Neural-network predictions for possibly hypothetical materials:

With ML-r²SCAN+rVV10, we obtain for amorphous As48Ta24Te28 (remark: a learned potential made the glass) a Young modulus of 40.1 GPa.
Calculations on the tetragonal Sr₂Nb₅O₉(001)/orthorhombic Tl₂BeF₄(100) contact with ML-r²SCAN+rVV10 with HSE06 band edges (remark: this method failed a lab check) yield a Schottky barrier height for electrons of 1.07 eV.
With ML-r²SCAN+rVV10, we obtain for Tl₃Ac₂BiS₆ in No. 12 an electron effective mass of 0.34 m_e.
With ML-r²SCAN+rVV10, we obtain for the P–Bi exchange defect in Bi₂PS₂ in No. 12 (charge: 0) a ΔE for site exchange of a nearby atom pair of 1.39 eV.
With ML-r²SCAN+rVV10, we obtain for Sb₂₃Se₄₂S₃₅ glass (remark: a learned potential made the glass) a density of 4.17 g/cc.
Calculations on Sc₃₃Pd₄Pt₄N₃₀(013) surface in No. 38 with an ML model of the study of adsorption in HSE06+D4 (starting from r²SCAN's structures) yield an adsorption energy E_ads of H₂O calculated using HSE06 with the D4 dispersion correction of -1.04 eV.
With ML-DFT (r2SCAN), we obtain for CsTlCaO₃(010) surface in No. 63 a γ_surf of 0.29 J/m2.
Calculations on Mg₃Tl₉GaH₂Pd₁₉ in No. 74 with ML-DFT (r2SCAN) yield a shear modulus of 33.2 GPa.
With ML-r²SCAN+rVV10, we obtain for PaOSeI in R3m a shear modulus of 22.7 GPa.
Calculations on a film of tetragonal MgGeP₂(001) on cubic Rb₂TeCl₆(100) with ML-r²SCAN+rVV10 with HSE06 band edges yield a valence band offset (MgGeP₂ relative to Rb₂TeCl₆) of 1.52 eV.
Calculations on Ge4SrSe5 in R-3m with ML-DFT (r2SCAN) yield an ε∞ of 19.5.
Calculations on 67.5TeO₂–27.2Sc₂O₃–5.3Y₂O₃ glass (mol%) with an ML model of a learned potential yield a density of 4.45 g/cc.